compound & space group & functional & estimated SOC-corrected band gap [eV] \\
\hline
orthorhombic CsYZnSe3 & #63 & ML-HSE06 hybrid DFT & 2.97 \\